Output of a DFT surrogate (not calculations)

ML-r²SCAN+rVV10 run on Sc₄Bi₂Te (space group P2₁/m) finished: predicted Eg = 0.00 eV
ML-r2SCAN meta-GGA run on SrPt₁₀P₆ (space group Cmce) finished: predicted Eg = 0.00 eV